Formula & Space group & System & Functional & Result \\
\hline
Li4PdSn & P3m1 & (10-11) surface & ML-RPBE & adsorption energy of O by RPBE -1.45 eV \\
Sc3Ga4Si4 & Immm & (121) surface & ML-DFT (r2SCAN) & adsorption energy of H by r2SCAN -0.16 eV \\
Th$_2$MoAl$_3$(10$\bar{1}$1) slab & R$\bar{3}$m & - & an ML model of the study of adsorption in HSE06+D4 (starting from r²SCAN's structures) & adsorption energy of OH by HSE06+D4 -1.84 eV \\
InSi$_4$AsC$_2$(12$\bar{3}$2) slab & R$\bar{3}$c & - & ML-DFT (r2SCAN) & adsorption energy of CO by r2SCAN -1.12 eV \\
Co2Sn3O8 & C2/m & (100) surface & an ML model of the study of adsorption in HSE06+D4 (starting from r²SCAN's structures) & adsorption energy of H2O by HSE06+D4 -0.91 eV \\
TiPt2Ru & I4/mmm & (112) surface & ML-RPBE & adsorption energy of CH3 by RPBE 0.56 eV \\
Ti5W2N5 & I4/mmm & (103) surface & ML-RPBE & adsorption energy of Cl by RPBE -2.18 eV \\
Al$_2$Fe$_2$Co$_2$Ni$_3$Ir(2$\bar{1}$$\bar{1}$3) slab & P31m & - & ML-RPBE & adsorption energy of H by RPBE -0.56 eV \\
Ag$_2$BeSnO$_4$(100) slab & I$\bar{4}$ & - & an ML model of the study of adsorption in HSE06 (starting from r²SCAN+rVV10's structures) & adsorption energy of O by HSE06 2.70 eV \\
Cu$_4$Ge$_3$Mo$_2$O$_{14}$(100) slab & Fd$\bar{3}$m & - & an ML model of the study of adsorption in HSE06+D4 (starting from r²SCAN's structures) & adsorption energy of OH by HSE06+D4 -0.01 eV \\
Hf$_3$TiC$_4$(0001) slab & R$\bar{3}$m & - & ML-DFT (r2SCAN) & adsorption energy of H2O by r2SCAN -1.29 eV \\
PrNi$_2$P$_2$(110) slab & I4/mmm & - & ML-RPBE & adsorption energy of N by RPBE 0.06 eV \\